orthorhombic Sc2Zn2GeSb2 (Imm2, no. 44), (110)-oriented surface; ML-DFT (r2SCAN); surface energy per unit area: 0.74 J/m²
melt-quenched amorphous Zr–Al–O–N (30.4 at.% Zr, 9.6 at.% Al, 29.4 at.% O and 30.6 at.% N); ML-r²SCAN with HSE06's shift (remark: a learned potential made the glass; this method failed a lab check); predicted Tauc gap energy E_T: 3.13 eV
hexagonal SrSnP2 (strontium tin phosphide) (P6_3mc, no. 186), temperature: 300; ML-DFT (r2SCAN); κ_L (avg., isotopically pure, 300 K, r2SCAN-BTE): 4.5 W/m-K
amorphous As44Nb41W15 oxide; ML-r²SCAN with HSE06's shift (remark: a learned potential made the glass; this method failed a lab check); predicted Tauc gap energy E_T: 4.08 eV